Properties predicted by machine learning

[ML-r2SCAN+SOC] Li3BSe3 (C2/c): r2SCAN gap with the coupling = 2.6 eV
[ML-r2SCAN+SOC] orthorhombic Cs₂RbZn₃Br₆ (C222, #21): valence spin splitting = 0.2 meV
[ML-HSE06] monoclinic Sc₂GaFeCo₅Te₂O₁₆ (C2/c, #15): electronic polarisability = 36 Å³ per formula unit
[ML-r2SCAN+rVV10 with HSE06 band edges] Cmcm LaRh(010) on Pmc21 InGaN2(010) [wurtzite (10-10)], fit 2 (remark: this method failed a lab check): hole barrier = 1.5 eV
[ML-r²SCAN] monoclinic Sr₁₅TeSe₁₂O₆ (Cc, #9): size of hydrostatic d = 3.0 pC/N
[ML-r²SCAN] tetragonal BaIr₂In₂ (I4/mmm, #139): absorption of a small sphere in water (400 to 700 nm) = 17 μm²/μm³
[ML-r²SCAN] orthorhombic Ca₂NiPdGa₄ (Amm2, #38): elastic constant (C66) = 64 GPa
[ML-HSE06+SOC] In0.0625Al0.9375As0.6875Sb0.3125/ZnSe0.625Te0.375 on CdS0.625Se0.375(110): estimated second layer's gap = 1.6 eV
[ML-HSE06] orthorhombic NaAg₃Nb₄O₉(PO₄)₂ (Ama2, #40): estimated band gap with spin-orbit coupling = 3.2 eV
[ML-r²SCAN] orthorhombic LaCaCuAu (Amm2, #38): rms Fermi velocity = 4.4 ×10⁵ m/s
[ML-r²SCAN] cubic AuNbRuIn (F-43m, #216): elastic constant (C12) = 180 GPa
[ML-r2SCAN+rVV10] monoclinic C₁₀H₁₀Br₄O₄Se₂ (P2₁/c, #14): distance to the next valence band = 0.00 eV
[ML-r2SCAN+rVV10] NbPd₃(101) with a PdCoO₂(01-15) overlayer, fit 4: contact potential = 0.4 eV
[ML-r²SCAN] HfCo6Si7Mo6Pt2 (I4/mmm): wavelength (dip in reflectance) = 506 nm
[ML-r²SCAN] Zr3Ni2Al4 (P-6): log moment slope with log volume = 2.3
[ML-r²SCAN] triclinic CaScGaHg₂₁Au₉ (P1, #1): mean interband ε2 from 800 to 2500 nm = 60
[ML-r²SCAN] monoclinic Nb₂Ni₅ (C2/c, #15): states at the Fermi level = 0.7 per eV per atom
[ML-r2SCAN+U] orthorhombic Zn₂MnO₄ (Cmmm, #65): magnon bandwidth = 14 meV
[ML-r²SCAN] rhombohedral Sr₂Pt₆AlSi (R-3m, #166): resistivity times mean free path = 25 ×10⁻¹⁶ Ω m²
[ML-r2SCAN+SOC] monoclinic Rb₂Ag₂BaCl₆ (C2/m, #12): valence spin splitting coefficient α = 0.000 eV Å
[ML-DD-r2SCANH with spin-orbit coupling] monoclinic Ni₂NbN₃ (C2/c, #15): excess of the least direct gap over the band gap by DD-r2SCANH = 0.15 eV
[ML-r2SCAN+rVV10] tetragonal TmOCl (P4/nmm, #129) (remark: 4f levels left out): estimated gap slope with log volume = 3.6 eV
[ML-r²SCAN] tetragonal Cs₂Na₅UO₇ (P4/ncc, #130): isochoric specific heat at 298 K = 0.45 J/(g K)